Estimated by a model fitted to DFT

With surrogate HSE, we obtain for Mg on C's site next to interstitial Mn in 4H-SiC [P63mc] (remark: shallow levels aren't counted) a (+/0) defect level above the top of the valence band of 1.44 eV.

With ML-HSE, we obtain for a F-for-O substitution complexed with a Be-for-Hf substitution (F$_{\mathrm{O}}$–Be$_{\mathrm{Hf}}$) in monoclinic hafnium(IV) oxide (remark: shallow levels aren't counted) a (2+/+) defect level above the top of the valence band of 0.44 eV.

With ML-estimated HSE, we obtain for a C-for-O substitution complexed with a Be-for-Al substitution (C$_{\mathrm{O}}$–Be$_{\mathrm{Al}}$) in corundum (aluminum(III) oxide) (remark: shallow levels aren't counted) a (2-/3-) defect level above the top of the valence band of 5.41 eV.

With ML-predicted HSE, we obtain for Cu on Si's site next to Ge on Si's site in α-quartz SiO2 [P3221] (remark: shallow levels aren't counted) a (0/-) defect level above the top of the valence band of 1.7 eV.

Calculations on Ni in an interstitial position complexed with an As-for-Al substitution (Ni$_{\mathrm{i}}$–As$_{\mathrm{Al}}$) in w-aluminium nitride with estimated HSE (remark: shallow levels aren't counted) yield a (+/0) defect level above the top of the valence band of 3.03 eV.